Estimates, from a fitted model

For each compound: ML-estimated linear thermal expansion coefficient [10⁻⁶ K⁻¹]; ML-estimated bulk modulus [gigapascals]
BaS₄ | 17, 24.6
Si₀.₁C₂.₉K₄O₂ | 28, 25.6
Dy2SO4 | 10, 106
Gd₄Zn₃As₂O₁₄ | 8, 125
Pb₀.₉₅Cd₀.₀₅S | 21, 52
Co₃BiW₅O | 9, 246
Pr0.69Y0.31VO4 | 4.7, 115
HN₂Cl₇ | 37, 7.6
GaCo₃ | 13, 175
CeC | 9, 88
PbPH₁₂C₃ | 30, 10.5
Er₄Si₂S₀.₉Se₂.₁O₇ | 9, 122
Mg₃.₄₉Y₀.₀₁Sb₁.₄₃Bi₀.₅₇ | 22, 40.8
TiBi₄ [Aea2] | 18, 42.5
Al₁.₉₉Fe₀.₀₁GeO₅ | 6.6, 169
ScBi | 12, 60